compound  symmetry  system  theory  remark  result
CrNpOS2 (11-2) surface  C2/m, #12  -  ML-DFT-r2SCAN  -  work function 4.19 eV
Ni2CP  P6_3/mmc, #194  carbon–phosphorus anti-site defect pair, charge: 0  ML-DFT-r2SCAN  -  energy to exchange two nearby atoms 2.98 eV
InKBa2F10·2H2O  C2/m, #12  -  ML-DFT-r2SCAN  -  bulk modulus 39.6 GPa
amorphous Te46Si42La12 oxynitride with 26% N  -  -  ML-r2SCAN with HSE06's shift  a learned potential made the glass; this method failed a lab check  estimated Tauc gap 3.30 eV